Approximate values: calculated results with some random noise added.

If approximate r²SCAN (VASP, relaxed) is used for Ga_Ge at the a-Ti0.50(Si,Ge)0.50/Si0.5Ge0.5 contact (plane 4, site 3, 1 Ge + 3 Si neighbours, sample 2), the resulting ΔE_seg (bulk reference) is -0.10 eV.
The approximate r2SCAN meta-GGA result for the segregation energy E_seg from the Al0.25Ga0.75N interior of Al- or Ga-site Si at the Al0.25Ga0.75N-on-GaN(0001) interface (2D concentration of 0.95×10¹⁴ atoms per cm²) is -0.11 eV.
In this work, the ΔE_c (top layer relative to the bottom layer) for the 2D heterostructure cadmium iodide/gallium(II) sulfide at the approximate r²SCAN+rVV10 with HSE06 band edges level is about 0.1 eV.
Approximate r2SCAN meta-GGA predicts the energy required to form a vacancy for vacancy-assisted diffusion of substitutional Ti on Au sites in fcc gold to be about 0.44 eV.
Note on H as an interstitial at the interface of In0.25Ga0.75As on GaAs(001) (1.56×10¹⁴ per cm²): energy of partitioning from GaAs into In0.25Ga0.75As with approximate r2SCAN meta-GGA is about -0.19 eV.
The value we adopt for the approximate r2SCAN meta-GGA energy change on moving the impurity from bulk silicon to the interface of tellurium occupying the silicon site at the interface of GaP grown on (001)-oriented silicon (2D concentration of 1.69×10¹⁴ atoms per cm²) is -0.2 eV.
The value we adopt for the approximate r2SCAN meta-GGA lowest energy found relative to the nearest-neighbour configuration for defects 3.08 Å apart in charge state -1 of a defect pair of C substituting for N and Sc substituting for Al in wurtzite aluminum nitride is -0.50 eV.
Note that the approximate HSE06 hybrid DFT E_b (neutral pair from neutral constituents, energy released on pairing) for a defect pair of Mg substituting for Al and Ti substituting for Al in corundum (alumina) is about 4.41 eV.
Q: What is the approximate HSE06 hybrid DFT E_b (Mg_Ga^- + Mn_Ga^- → (Mg_Ga-Mn_Ga)^2-, energy released on pairing) for Mg on Ga's site next to Mn on Ga's site in wurtzite GaN (P63mc)? A: -0.7 eV.
Approximate r²SCAN+rVV10 work per unit area to rigidly separate the interface for the rhodium (110)/1L antimony telluride contact (remark: the sheet didn't stay whole): about 3.76 J/m2.
Within the approximate r2SCAN meta-GGA approximation, the charge-state transition level (+/0) referenced to the VBM for a defect pair of N substituting for P and an interstitial H atom in zincblende indium phosphide takes the value about 1.06 eV.
